Estimates, from a fitted model

Columns: ML-estimated forbidden gap [eV]; ML-estimated formation enthalpy [eV/atom]; ML-estimated hardness [GPa]
CsPbBr0.63Cl2.37: 2.8 -1.6 0.446
CaZrO0.29S2.71: 2.3 -2.2 3.69
Tl2.4K0.6Sb2F9: 4.5 -2.3 0.95
Cd0.01TePb0.99: 0.31 -0.36 0.353
CsInMgTe3: 2.0 -0.9 1.25
Ba2SmTa0.95V0.05O6: 4.0 -3.4 7.2
RbHg(BS2)3: 2.8 -0.63 2.01
Ba3Al7O5F17: 8.5 -3.9 5.6
Na4Sn0.95Si0.05O4 (space group Pnma): 3.5 -1.9 2.97
Se0.95S0.05: 1.9 0.03 0.57
Rb4Co2O5: 1.4 -1.5 2.68
tetragonal Ag4MgSe3 (space group P4/ncc): 1.0 -0.44 0.60
Sr3Sb2O8: 4.0 -2.5 5.4
Sm2In2SiO8: 4.4 -3.0 9.0
Rb2SCl6: 2.6 -1.2 0.95
CsRb5Te3: 3.1 -1.2 0.373